# A fitted model's guesses for possibly hypothetical materials (not calculations)

Zn in Ta at 600 K / ML-r2SCAN / free energy of segregation to grain boundaries -0.81 eV
Y3In2Al2 (space group C2/m) / ML-r2SCAN / shear modulus 39.7 GPa
OsSi4P4 (space group P1), Se at the Si position, optimal growth conditions for forming the defect / ML-r2SCAN with HSE06 band edges (remark: further charges may be stable) / formation energy with Fermi level in mid gap 2.60 eV
LaPuSb2O2 (space group P4/nmm), (001) surface / ML-r2SCAN+rVV10 / work function 4.79 eV
ErPO3 (space group I222) / ML-r2SCAN+U+rVV10 / mean hole mass 1.42 mₑ
LaPt3Al2(0001) surface (space group P6/mmm) / ML-RPBE / adsorption energy of Cl by RPBE -1.81 eV
amorphous Ge51Sb11Se38 / ML-r2SCAN with HSE06's shift (remark: a learned potential made the glass; this method failed a lab check) / predicted Tauc gap 0.55 eV
SrLa7H16Pd12 (space group C2/m) / ML-r2SCAN / shear modulus 29.2 GPa